Surrogate-model predictions for materials that may not exist (not first-principles results):

| formula | space group | theory | 589 nm absorption coefficient due to k-conserving transitions [per μm] |
|---|---|---|---|
| Rb$_3$AgSb$_4$ | Pmmn, no. 59 | ML-r2SCAN shifted to the HSE06 gap | 26.0 |
| SrMg(CN$_2$)Cl$_2$ | Cm, no. 8 | ML-r2SCAN shifted to the HSE06 gap | 0.0 |
| Sr$_4$Al(CN$_2$)N$_3$ | P2$_1$/c, no. 14 | ML-r2SCAN shifted to the HSE06 gap | 0.0 |
| In$_2$AlAs$_3$ | Cc, no. 9 | ML-r2SCAN+rVV10 shifted to the HSE06 gap | 6.1 |
| Ag$_{32}$O$_{16}$N$_{15}$S$_8$Cl | P1, no. 1 | ML-r2SCAN shifted to the HSE06 gap | 0.7 |
| Rb$_2$PaOF$_5$ | I4mm, no. 107 | ML-r2SCAN+rVV10 shifted to the HSE06 gap | 0.0 |
| AgCoH$_2$AlP$_2$O$_9$ | P2$_1$/c, no. 14 | ML-r2SCAN+U shifted to the HSE06 gap | 0.0 |
| Sr$_2$Ag$_4$SeS$_3$O$_{12}$ | P4mm, no. 99 | ML-r2SCAN shifted to the HSE06 gap | 0.0 |
| Sn4Te4At2Pb | P4/nbm | ML-r2SCAN+rVV10 shifted to the HSE06 gap | 69.7 |
| CuNi$_2$HgMoF$_{11}$ | P$\bar{1}$, no. 2 | ML-r2SCAN+U shifted to the HSE06 gap | 0.0 |
| CaBi$_4$Ge$_4$O$_{15}$ | Cmc2$_1$, no. 36 | ML-r2SCAN shifted to the HSE06 gap | 0.0 |
| Ag$_3$NbTe$_2$Se$_2$ | Cmm2, no. 35 | ML-r2SCAN+rVV10 shifted to the HSE06 gap | 0.1 |
| SrGeF$_6$ (strontium hexafluorogermanate) | C2, no. 5 | ML-r2SCAN shifted to the HSE06 gap | 0.0 |
| CoW$_3$(SnO$_4$)$_6$ | R3, no. 146 | ML-r2SCAN+U shifted to the HSE06 gap | 1.0 |
| Sr$_2$CaCu$_2$O$_4$F$_2$ | I4/mmm, no. 139 | ML-r2SCAN shifted to the HSE06 gap | 0.0 |
| CsLiMgH$_4$ | C2, no. 5 | ML-r2SCAN shifted to the HSE06 gap | 0.0 |
| P$_4$Se$_3$ (tetraphosphorus triselenide) | Pnma, no. 62 | ML-r2SCAN+rVV10 shifted to the HSE06 gap | 0.0 |
| CdAl$_2$Cl$_8$ | Pc, no. 7 | ML-r2SCAN+rVV10 shifted to the HSE06 gap | 0.0 |
| Na$_3$Cu(CN)$_4$ | R3c, no. 161 | ML-r2SCAN shifted to the HSE06 gap | 0.0 |
| In$_3$AsS$_6$ | P4$_1$2$_1$2, no. 92 | ML-r2SCAN+rVV10 shifted to the HSE06 gap | 0.0 |
| Na2PbSn2S4 | C2/m | ML-r2SCAN+rVV10 shifted to the HSE06 gap | 10.9 |
| Zn$_5$Fe$_5$Ir$_2$Os$_3$O$_{20}$ | Pmm2, no. 25 | ML-r2SCAN+U shifted to the HSE06 gap | 6.1 |
| C$_2$H$_5$KN$_3$O$_3$AsS$_2$ | P$\bar{1}$, no. 2 | ML-r2SCAN+rVV10 shifted to the HSE06 gap | 0.0 |
| BaRhF$_5$ | C2/c, no. 15 | ML-r2SCAN shifted to the HSE06 gap | 0.0 |